Surrogate-model predictions (not first-principles results)

ML-r²SCAN run on MoSi₄Ti in C2/m finished: resistivity times mean free path along worst axis = 18.2 ×10⁻¹⁶ Ω m²
ML-r2SCAN+rVV10 run on BBa₄Sb₄ in P4/mmm finished: resistivity times mean free path along worst axis = 103 ×10⁻¹⁶ Ω m²
ML-r²SCAN run on ordered Ta₄.₃₇₅Nb₀.₆₂₅Ir₃ in C2/m finished: resistivity times mean free path along worst axis = 28.7 ×10⁻¹⁶ Ω m²
ML-r²SCAN run on Au₃Bi₃Zn in C2/m finished: resistivity times mean free path along worst axis = 22.3 ×10⁻¹⁶ Ω m²
ML-r2SCAN+rVV10 run on AuMnS₄ in P2/m finished: resistivity times mean free path along worst axis = 206 ×10⁻¹⁶ Ω m²
ML-r²SCAN run on Lu₃Se₄ in Cmmm finished: resistivity times mean free path along worst axis = 31.7 ×10⁻¹⁶ Ω m²
ML-r²SCAN run on Nb₃O₄Ta₄ in C2/m finished: resistivity times mean free path along worst axis = 37.1 ×10⁻¹⁶ Ω m²
ML-r²SCAN run on Ti2FeSi2 in C2/m finished: resistivity times mean free path along worst axis = 37.9 ×10⁻¹⁶ Ω m²
ML-r²SCAN run on DyNiGe in Imm2 finished: resistivity times mean free path along worst axis = 29.9 ×10⁻¹⁶ Ω m²
ML-r²SCAN run on Al₃Co in C2/m finished: resistivity times mean free path along worst axis = 42.5 ×10⁻¹⁶ Ω m²
ML-r²SCAN run on NdRh₂Si₂ in I4/mmm finished: resistivity times mean free path along worst axis = 18.4 ×10⁻¹⁶ Ω m²
ML-r²SCAN run on La3Zn3Pd8 in Fmmm finished: resistivity times mean free path along worst axis = 27.5 ×10⁻¹⁶ Ω m²
ML-r²SCAN run on Co₂SbSnY in P4/nmm finished: resistivity times mean free path along worst axis = 41.5 ×10⁻¹⁶ Ω m²
ML-r²SCAN run on CaLaMg2CdPd in P-62m finished: resistivity times mean free path along worst axis = 24.0 ×10⁻¹⁶ Ω m²
ML-r²SCAN run on AgIr₃La₂Sb₄ in Cm finished: resistivity times mean free path along worst axis = 40.4 ×10⁻¹⁶ Ω m²
ML-r²SCAN run on Hf₂Pd₉Sn in P4/mmm finished: resistivity times mean free path along worst axis = 78 ×10⁻¹⁶ Ω m²
ML-r²SCAN run on CNb₃Ti₂ in P1̄ finished: resistivity times mean free path along worst axis = 20.4 ×10⁻¹⁶ Ω m²
ML-r²SCAN run on La2Pd5Ni in I4mm finished: resistivity times mean free path along worst axis = 42.1 ×10⁻¹⁶ Ω m²
ML-r²SCAN run on La3Pd7Pt2 in R-3m finished: resistivity times mean free path along worst axis = 30.9 ×10⁻¹⁶ Ω m²
ML-r²SCAN run on AlNiPd₃Rh in P4/mmm finished: resistivity times mean free path along worst axis = 13.8 ×10⁻¹⁶ Ω m²
ML-r²SCAN run on Fe₂MgZr in Pmma finished: resistivity times mean free path along worst axis = 29.9 ×10⁻¹⁶ Ω m²
ML-r²SCAN run on Co₂InNp₂ in P4/mbm finished: resistivity times mean free path along worst axis = 21.8 ×10⁻¹⁶ Ω m²
ML-r²SCAN run on Ba₇PdZn₄ in Cm finished: resistivity times mean free path along worst axis = 57 ×10⁻¹⁶ Ω m²
ML-r²SCAN run on Sc₂SrZn in Pbcn finished: resistivity times mean free path along worst axis = 82 ×10⁻¹⁶ Ω m²